Surrogate-model predictions

Crystal  System  Method  Remark  Ε(-2/-3) referenced to the valence band edge [eV]
alpha-quartz SiO2  Ag substituting for Si adjacent to N at a site normally held by O  ML-estimated HSE06  shallow levels aren't counted  5.65